Properties predicted by machine learning for real and hypothetical materials.

When a carbon-on-nitrogen antisite in C14H22N2Sn [Cmcm] is calculated with ML-HSE06 hybrid DFT (remark: further charges may be stable), the transition level above valence band (+1/0) is 0.63 eV.

We ran ML-HSE06 hybrid DFT on oxygen-site chlorine in Ba2TiHf2O8 [P4bm] (remark: further charges may be stable) and found that its transition level above valence band (+1/0) is 3.84 eV.

We ran ML-r2SCAN with HSE06 band edges on interstitial oxygen in MgSeO3 [R-3] (remark: further charges may be stable) and found that its transition level above valence band (+1/0) is 0.72 eV.

When a hydrogen interstitial in MgHgCd2Se4 [I-42m] is calculated with ML-r2SCAN+rVV10 with HSE06 band edges (remark: further charges may be stable), the transition level above valence band (+1/0) is 1.58 eV.